# Values estimated by a neural network for materials that may not exist

Compound; Space group; Theory; Remark; Highest optical phonon frequency at Γ [cm^-1]
Bi4GaTlSc2O12; P2_1/m; ML-r2SCAN0; without LO-TO splitting; 681